Q: What does ML-HSE give for Cs3Tl2Br9 (10-11) (P63/mmc) (from the bulk band edges)?
A: The ionization potential is 7.03 eV.

Task: estimate the ML-r²SCAN+rVV10 result for In2SiS5 (010) (P21/c) (from the bulk band edges).
Answer: ionization potential 6.79 eV

Q: What does ML-r²SCAN give for YScSb2O8 (100) (C2/c) (from the bulk band edges)?
A: The ionization potential is 6.33 eV.

Q: What does ML-HSE give for LiBa2GaTe4 (001) (P2) (from the bulk band edges)?
A: The ionization potential is 4.41 eV.

Task: estimate the ML-HSE result for the (100) surface of SrRu2S4 (I4/m) (from the bulk band edges).
Answer: ionization potential 5.36 eV

Task: estimate the ML-HSE result for the (132) surface of CsPrMo2O8 (Pccm) (from the bulk band edges) (remark: 4f levels left out).
Answer: ionization potential 8.25 eV

Task: estimate the ML-HSE result for a (120)-oriented surface of Ta9O21(PO4) (I-4) (from the bulk band edges).
Answer: ionization potential 9.24 eV

Q: What does ML-HSE give for YMoN3 (11-1) (C2/c) (from the bulk band edges)?
A: The ionization potential is 5.75 eV.

Q: What does ML-r²SCAN give for the (11-20) surface of Hg2W3O8 (P63mc) (from the bulk band edges)?
A: The ionization potential is 5.55 eV.

Task: estimate the ML-r²SCAN result for Sr2Sn7O16 (11-23) (R-3) (from the bulk band edges).
Answer: ionization potential 7.26 eV

Q: What does ML-HSE give for CaCrH5 (110) (P212121) (from the bulk band edges)?
A: The ionization potential is 5.91 eV.

Q: What does ML-HSE give for PdAl2O4 (100) (I-42d) (from the bulk band edges)?
A: The ionization potential is 7.47 eV.

Task: estimate the ML-HSE result for the (100) surface of CsK3Mg2Sn2 (Pm) (from the bulk band edges).
Answer: ionization potential 1.95 eV

Task: estimate the ML-r²SCAN result for the (110) surface of Hf2Te2SeS (P213) (from the bulk band edges).
Answer: ionization potential 5.64 eV

Q: What does ML-r²SCAN+rVV10 give for Ce2ZrSe5 (101) (Pnma) (from the bulk band edges)?
A: The ionization potential is 4.58 eV.

Task: estimate the ML-HSE result for C24H26Cr (2-21) (P-1) (from the bulk band edges).
Answer: ionization potential 4.88 eV

Q: What does ML-HSE give for CuGa3P2S2 (10-1) (P-1) (from the bulk band edges)?
A: The ionization potential is 5.51 eV.

Task: estimate the ML-r²SCAN+rVV10 result for the (110) surface of CdMgTe2 (I-42d) (from the bulk band edges).
Answer: ionization potential 5.87 eV

Task: estimate the ML-r²SCAN+U result for the (112) surface of MgNiF4 (I41md) (from the bulk band edges).
Answer: ionization potential 8.81 eV

Q: What does ML-r²SCAN give for AgCuHgSiS4 (100) (P21) (from the bulk band edges)?
A: The ionization potential is 5.21 eV.

Q: What does ML-HSE give for Rb4NaFe2Cu2Br15 (100) (Ccce) (from the bulk band edges)?
A: The ionization potential is 6.93 eV.

Task: estimate the ML-HSE result for Sr2HgN2 (101) (I4/mmm) (from the bulk band edges).
Answer: ionization potential 2.51 eV

Q: What does ML-r²SCAN+rVV10 give for the (201) surface of Sr2GeS4 (Pnma) (from the bulk band edges)?
A: The ionization potential is 5.83 eV.

Q: What does ML-HSE give for the (100) surface of FeMo3Se4 (P-1) (from the bulk band edges)?
A: The ionization potential is 5.34 eV.

Q: What does ML-r²SCAN+U give for Co2Ti3O8 (100) (C2/m) (from the bulk band edges)?
A: The ionization potential is 5.62 eV.

Task: estimate the ML-r²SCAN+rVV10 result for P2Te3 (201) (P21/m) (from the bulk band edges).
Answer: ionization potential 4.83 eV

Task: estimate the ML-r²SCAN result for Sr3NiO4 (10-17) (R-3c) (from the bulk band edges).
Answer: ionization potential 3.62 eV

Q: What does ML-HSE give for Sr3GaN3 (100) (Cmce) (from the bulk band edges)?
A: The ionization potential is 2.60 eV.

Task: estimate the ML-r²SCAN result for Y3CuSiO7 (-131) (P1) (from the bulk band edges).
Answer: ionization potential 4.87 eV

Q: What does ML-HSE give for the (001) surface of SnSbBS4 (P21) (from the bulk band edges)?
A: The ionization potential is 5.68 eV.

Q: What does ML-r²SCAN+rVV10 give for the (110) surface of MgSe (Fm-3m) (from the bulk band edges)?
A: The ionization potential is 5.54 eV.

Task: estimate the ML-HSE result for Cs2Rb3Re2As3O17 (10-11) (R3m) (from the bulk band edges).
Answer: ionization potential 6.82 eV